YB2 on diamond (110); ML-r2SCAN with HSE06 band edges (remark: this method failed a lab check); electron barrier: 4.18 eV